Surrogate-model predictions for materials that may not exist (not calculations):

We ran ML-r2SCAN meta-GGA on Ca₇Mg₁₀ intermetallic (space group No. 166) and found that its Im(ε) at 633 nm is 5.9. When BaMgIn₂Zn intermetallic (space group No. 119) is calculated with ML-r2SCAN meta-GGA, the Im(ε) at 633 nm is 21.8. We ran ML-r2SCAN meta-GGA on SrAg₃Sn intermetallic (space group No. 8) and found that its Im(ε) at 633 nm is 20.2. We ran ML-r2SCAN meta-GGA on VAgRh intermetallic (space group No. 5) and found that its Im(ε) at 633 nm is 32.7. When Ag₄Fe₅Pd intermetallic (space group No. 123) is calculated with ML-r2SCAN meta-GGA, the Im(ε) at 633 nm is 13.6. We ran ML-r2SCAN meta-GGA on LaZr2In2 (space group I4/mmm) and found that its Im(ε) at 633 nm is 17.1. When LaFeIn9 (space group P63/mmc) is calculated with ML-r2SCAN meta-GGA, the Im(ε) at 633 nm is 30.3. We ran ML-r2SCAN meta-GGA on Nb2PdP (space group P21/m) and found that its Im(ε) at 633 nm is 24.8. When PdSeGa3 (space group P21/m) is calculated with ML-r2SCAN meta-GGA, the Im(ε) at 633 nm is 20.8. We ran ML-r2SCAN meta-GGA on the magnesium molybdenum gallium boride Mg₂MoGa₅B₂ (space group No. 127) and found that its Im(ε) at 633 nm is 26.3. We ran ML-r2SCAN meta-GGA on Pt₄SbGa₃ (space group No. 6) and found that its Im(ε) at 633 nm is 20.4. We ran ML-r2SCAN meta-GGA on Ba₂Pt₃ZnSn₄ intermetallic (space group No. 115) and found that its Im(ε) at 633 nm is 15.9.